Neither calculated nor measured, every value below is a machine-learned model's estimate of what the named method would find. Some random noise has been added.

Within ML-estimated r2SCAN, the interface segregation energy for substitutional Zn on the Si site in the interfacial region of Na/SiGe (100) (remark: an idealized interface) comes to -0.5 eV.
Note on one Pt atom in an interstitial position at the Si (100) face beneath a layer of a-HfSiO4 (remark: an idealized interface; a learned potential made the glass): segregation energy (minimum dopant energy over interface sites minus its energy within the semiconductor) with ML-estimated r2SCAN is -0.79 eV.
The entry for the CaAl2/Si (100) heterointerface hosting the Mn_i defect (remark: an idealized interface) records the ML-estimated r2SCAN segregation energy per atom (most stable interface position minus a position inside the semiconductor) as about -1.3 eV.
Result for Ru at the Ge position neighboring Sc at the Ge position in zinc blende SiGe (an ordered alloy), ML-estimated HSE06 level, binding energy of the complex (positive if bound) for neutral defects: 0.49 eV.
Estimated E_bind for neutral defects (positive means attraction) for an In vacancy adjacent to Au in an interstitial position in bixbyite indium sesquioxide (Ia-3) (ML-estimated HSE06): 6.0 eV.
Result for Ga substituting for Ge at an interface site in the a-SiO2/Ge (100) stack (remark: an idealized interface; a learned potential made the glass), ML-estimated r2SCAN level, segregation energy (negative when the best interface site is more stable than a site inside the semiconductor): -0.6 eV.
Estimated relaxed adhesion energy (work per area to split the interface, minimized over which surface keeps the impurity) for the Ir (111)-on-Ni2B (101) interface carrying F impurities at 8.4e14 cm⁻² (remark: this method has passed no lab check, and failed one on pairs that react) (ML-estimated r²SCAN+rVV10): about 1.3 J m-2.
The work of separation (relaxed, with the impurity staying on whichever surface gives the lower energy) obtained with ML-estimated r²SCAN+rVV10 for the Ni (001)/TiN (001) interface with F at 0.15 monolayer coverage (remark: this method has passed no lab check, and failed one on pairs that react) is 1.8 J m-2.
Note that the ML-estimated HSE06 association energy (energy released on pairing) for neutral defects for a Ga vacancy neighboring a Cl dopant on a Sb site (VGa–ClSb) in zinc-blende gallium antimonide (F-43m) is 1.8 eV.
Evaluating the interfacial segregation energy for Ti at an interstitial site placed at the Er-on-Si (111) interface (remark: an idealized interface) with ML-estimated r2SCAN gives about -1.0 eV.
System: the Ce (001)/Zr-terminated ZrB2 (0001) boundary decorated with H at a coverage of 1/3 ML (remark: this method has passed no lab check, and failed one on pairs that react); functional: ML-estimated r²SCAN+rVV10; relaxed film-substrate work of separation: 2.51 J m-2.
Estimated relaxed separation energy per unit area for the RuAl (110)/Mo2C (111) interface after the addition of a sheet density of 8.8e14 C atoms per cm² (remark: not checked against measurements) (ML-estimated r2SCAN): 3.42 J m-2.
With exchange and correlation described by ML-estimated HSE06, the pair binding energy (neutral pair from neutral constituents, positive = bound) for the Fe-Sc pair (Fe_Ge–Sc_Ge) in zinc-blende Si0.5Ge0.5 (F-43m, cubic, chemically ordered alloy) is 0.7 eV.
Q: What is the ML-estimated HSE06 binding energy (neutral pair from neutral constituents, > 0 is attractive) for the B_i–Pt_In complex in IGZO (P2/m, alloy in an ordered configuration)? A: about 1.30 eV.
Note that the ML-estimated r²SCAN+rVV10 relaxed interfacial work of separation for the interface between Ru (0001) and Ga-terminated Ti2GaC (0001) containing 8.8e14 H atoms per square centimetre (remark: this method has passed no lab check, and failed one on pairs that react) is 3.3 J m-2.
As for the Ti-Bi pair (Tiᵢ–Bi_C) in 4H-silicon carbide, the pair binding energy (positive if bound) for neutral pair from neutral constituents with ML-estimated HSE06 comes out at 0.3 eV.
